compound & space group & system & functional & remark & result \\
\hline
CsScHf & C2/m, no. 12 & - & ML-r2SCAN meta-GGA & - & product of resistivity and mean free path 40.0 ×10⁻¹⁶ Ω m² \\
Na$_2$Y$_2$V$_2$O$_{12}$S & Cc, no. 9 & - & ML-r2SCAN meta-GGA & - & estimated direct gap E$_g$^dir 3.72 eV \\
K3Ca4B10F2 & R-3m & - & ML-r2SCAN meta-GGA & - & total density of states (TDOS) at E$_F$ 0.202 per eV per atom \\
ZnHo$_2$O$_4$ & C2/m, no. 12 & at 300 K & ML-r2SCAN meta-GGA & - & median relaxation time of heat-carrying phonons 7.8 ps \\
AuPtAs$_4$ & P2$_1$/c, no. 14 & - & ML-r2SCAN meta-GGA & - & σ$_{abs}$/V for a small spherical nanoparticle in water at λ = 700–1350 nm 3.84 μm²/μm³ \\
WInN$_3$ & C2/m, no. 12 & - & ML-r2SCAN meta-GGA & - & volume per atom 15.2 Å³ per atom \\
InRh$_2$Ga$_2$ & P4$_2$/mnm, no. 136 & - & ML-r2SCAN meta-GGA & - & D$_{calc}$ 9.3 g/cm^3 \\
PbCoF4 & Ama2 & - & ML-r²SCAN+U & - & electron effective mass m$_n$* (density of states) 3.1 m0 \\
YIr/AlAs(110) Schottky junction & - & - & ML-r²SCAN with HSE06 band edges & this method failed a lab check & p-type barrier height 1.32 eV \\
Be$_2$Lu$_2$GeO$_7$ & P$\bar{4}$2$_1$m, no. 113 & - & ML-r2SCAN meta-GGA & - & effective electron mass in the c direction 0.49 m0 \\
IrPdTlO$_6$ & I$\bar{4}$m2, no. 119 & - & ML-r2SCAN meta-GGA & - & volume per atom 12.6 Å³ per atom \\
Rh$_2$MoZr$_3$ & P4/mmm, no. 123 & - & ML-r2SCAN meta-GGA & - & ε$_2$ at 1.5 eV excluding the intraband (Drude) term 30.1 \\
Ag$_4$NiInAl$_4$Y$_{10}$ & Cmmm, no. 65 & - & ML-r2SCAN meta-GGA & - & Debye characteristic temperature 268 K \\
Rh$_{10}$Pd$_{21}$In$_3$Al$_2$ & P$\bar{3}$m1, no. 164 & - & ML-r2SCAN meta-GGA & - & average speed of sound 2.67 km/s \\
Te4TiP & C2/c & - & ML-r2SCAN meta-GGA & - & ε$_2$ at 5 eV excluding the intraband (Drude) term 7.29 \\
Sn$_4$H$_{10}$Cl$_3$N$_2$O$_2$U & P$\bar{1}$, no. 2 & - & ML-HSE06 hybrid DFT & - & estimated direct gap E$_g$^dir 2.60 eV \\